formula, symmetry, case, method, result
amorphous Sb71Sc29 oxynitride with 37% N, -, -, an ML model of a learned potential, density 5.0 g/cm³
As1 Cr3 O1, "I4/mcm, tetragonal", -, ML-r2SCAN meta-GGA, predicted band gap 0.0 eV
Al3Sc(111) on ZnAl2O4(001) (spinel structure), -, -, ML-r2SCAN+rVV10 with HSE06 band edges, electron barrier 1.9 eV
N7 Sc1 Si4 Sr1, "P6₃mc, hexagonal", "neutral V_Sc defect, in the scandium-rich limit", ML-r2SCAN meta-GGA, defect formation energy 12.3 eV